Estimated by a model fitted to DFT

compound & space group & case & theory & result \\
\hline
baddeleyite (zirconia) & - & Sn substituting for Zr paired with Ti substituting for Zr & surrogate HSE06 & binding energy for ($\mathrm{Sn_{Zr}}$–$\mathrm{Ti_{Zr}}$)′ formed from $\mathrm{Sn_{Zr}}^{×}$ + $\mathrm{Ti_{Zr}}$′ (positive means attraction) 0.05 eV \\
diamond-cubic Ge & Fd-3m & S on Ge's site next to interstitial K & surrogate HSE06 & binding energy for ($\mathrm{S_{Ge}}$–$\mathrm{K_{i}}$)$^{•}$ formed from $\mathrm{S_{Ge}}^{×}$ + $\mathrm{K_{i}}^{•}$ (positive means attraction) 0.69 eV \\
diamond cubic silicon & Fd-3m & H interstitial paired with a vanadium interstitial & ML-HSE06 & binding energy for ($\mathrm{H_{i}}$–$\mathrm{vanadium_{i}}$)$^{•}$ formed from $\mathrm{H_{i}}^{×}$ + $\mathrm{vanadium_{i}}^{•}$ (positive means attraction) 1.86 eV \\
cubic cadmium telluride & - & Ca substituting for Cd paired with Cl substituting for Te & ML-predicted HSE06 & binding energy for ($\mathrm{Ca_{Cd}}$–$\mathrm{Cl_{Te}}$)$^{•}$ formed from $\mathrm{Ca_{Cd}}^{×}$ + $\mathrm{Cl_{Te}}^{•}$ (positive means attraction) 0.36 eV \\
beta-Ga2O3 & C2/m & Mo on Ga's site next to Si on O's site & estimated HSE06 & binding energy for ($\mathrm{Mo_{Ga}}$–$\mathrm{Si_{O}}$)$^{•}$ formed from $\mathrm{Mo_{Ga}}^{•}$ + $\mathrm{Si_{O}}^{×}$ (positive means attraction) 0.98 eV \\
wurtzite gallium nitride & P6$_{3}$mc & Mn substituting for Ga paired with a Cl interstitial & ML-HSE06 & binding energy for ($\mathrm{Mn_{Ga}}$–$\mathrm{Cl_{i}}$)′ formed from $\mathrm{Mn_{Ga}}$′ + $\mathrm{Cl_{i}}^{×}$ (positive means attraction) 1.02 eV \\
monoclinic hafnium oxide & - & N substituting for O paired with a N interstitial & ML-HSE06 & binding energy for ($\mathrm{N_{O}}$–$\mathrm{N_{i}}$)$^{×}$ formed from $\mathrm{N_{O}}$′ + $\mathrm{N_{i}}^{•}$ (positive means attraction) 1.54 eV \\
zinc-blende indium phosphide & F-43m & In on the P site paired with a Mn interstitial & surrogate HSE06 & binding energy for ($\mathrm{In_{P}}$–$\mathrm{Mn_{i}}$)′ formed from $\mathrm{In_{P}}$′ + $\mathrm{Mn_{i}}^{×}$ (positive means attraction) 1.06 eV \\